Output of a DFT surrogate for materials that may not exist (not calculations).

Calculations on P42/mnm RuO2(100) on P63/mmc Ru(10-11) with ML-r²SCAN+rVV10 (remark: this method failed a lab check) yield a work of separation of 3.44 J/m².
With ML-r²SCAN, we obtain for the MoB/CdSe (0001) interface an interface energy of 1.73 J/m².
Calculations on Pm-3m SrTiO3(100) on Fm-3m Rb2SnCl6(110) with ML-r²SCAN+rVV10 with HSE06 band edges yield a valence offset (film less substrate) of 1.84 eV.
Calculations on the Al₀.₆₂₅Ga₀.₃₇₅As₀.₃₇₅P₀.₆₂₅/AlAsP (P fraction 0.5) heterojunction grown on AlAs₀.₅P₀.₅(001) with ML-HSE06+SOC (remark: this method failed a lab check) yield a hole barrier from the first layer into the second of 0.18 eV.
Calculations on RuAl(110) on LaGaO3(120) (orthorhombic perovskite structure) with ML-r²SCAN+rVV10 with HSE06 band edges yield an electron barrier of 2.30 eV.
Calculations on amorphous Ge₂₀Si₂₃Sb₉Te₁₀S₃₈ (at.%) with ML-r²SCAN+D3 (remark: a learned potential made the glass) yield an estimated gap without tail states of 1.58 eV.
Calculations on the β-Al₀.₅In₀.₂₅Ga₁.₂₅O₃/β-(Al₀.₇₅Ga₀.₂₅)₂O₃ heterojunction grown on β-In₀.₂₅Ga₁.₇₅O₃(2̄01) with an ML model of a dielectric-dependent hybrid+SOC (remark: this method failed a lab check) yield an electron barrier from the first layer into the second of 0.84 eV.
Calculations on monoclinic Sr₂HfO₄ in #6 with ML-r²SCAN, quasi-harmonic to first order yield a mean linear thermal expansion at 300 K by r2SCAN of 9.3 10⁻⁶/K.